# ML estimates

ML-HSE06 + SOC predicts that the GaAs₁₋ₓSbₓ (x = 0.4375)/InₓAl₁₋ₓAs (x = 0.75) interface on a (001) InP substrate (remark: this method failed a lab check) has a VBO (GaAs₀.₅₆₂₅Sb₀.₄₃₇₅ − In₀.₇₅Al₀.₂₅As) of 0.4 eV.

ML-HSE06 + SOC predicts that Cd0.625Mg0.375S/GaAs0.875P0.125 on GaAs(001) (remark: this method failed a lab check) has a VBO (Cd₀.₆₂₅Mg₀.₃₇₅S − GaAs₀.₈₇₅P₀.₁₂₅) of -1.7 eV.